Compound & Symmetry & Case & Theory & Remark & Result \\
\hline
Al0.125Ga0.875As0.5625P0.4375/Hg0.5Zn0.5S0.625Se0.375 on GaAs(001) & - & - & ML-HSE06 + spin-orbit coupling & this method failed a lab check & ΔEv (Al₀.₁₂₅Ga₀.₈₇₅As₀.₅₆₂₅P₀.₄₃₇₅ relative to Hg₀.₅Zn₀.₅S₀.₆₂₅Se₀.₃₇₅) 0.52 eV \\
KPt2Se3 & R-3m & - & ML-r²SCAN & - & Tr(κL)/3 of the isotopically pure material at 300 K (BTE, r2SCAN functional) 3.18 W/(m·K) \\
RbSr2NpTaO8 & P-1 & - & ML-r²SCAN & - & electron band mass 7.5 m0 \\
In0.1875Al0.125Ga0.6875As0.375P0.625/In0.5625Al0.4375As on GaAs(110) & - & - & ML-HSE06 + spin-orbit coupling & this method failed a lab check & ΔEv (In₀.₁₈₇₅Al₀.₁₂₅Ga₀.₆₈₇₅As₀.₃₇₅P₀.₆₂₅ relative to In₀.₅₆₂₅Al₀.₄₃₇₅As) -0.34 eV \\
Mo3PtGaN & P213 & - & ML-r²SCAN & - & estimated energy gap 0.00 eV \\
K2NaAlP2 & Ibam & - & ML-r²SCAN & - & electronic contribution to the dielectric constant from r2SCAN 5.19 \\
SrNiMnO(PO₄)₂ & Pnma & - & ML-HSE06 & - & estimated energy gap 2.46 eV \\
MgAl₆ZnGe₂As₁₀ & P-42₁m & (001) slab & ML-r²SCAN & - & surface formation energy 0.87 J m-2 \\
Ge₀.₁₈₇₅Si₀.₈₁₂₅/Ga₀.₀₆₂₅In₀.₉₃₇₅P interface, pseudomorphic on Si₀.₃₁₂₅Ge₀.₆₈₇₅(001) & - & - & ML-HSE06 + spin-orbit coupling & this method failed a lab check & ΔEv (Si₀.₈₁₂₅Ge₀.₁₈₇₅ relative to In₀.₉₃₇₅Ga₀.₀₆₂₅P) 0.16 eV \\
Li₄PdGe₂Se₈ & P-1 & - & ML-r²SCAN & - & electron band mass 1.12 m0 \\
La₃Sc₂AlO₉ & P-1 & - & ML-r²SCAN & - & total (electronic + ionic) dielectric constant 30.8 \\
film of RhIn on AlGaSb₂(001) & - & - & ML-r²SCAN & - & interfacial energy σ 0.35 J m-2 \\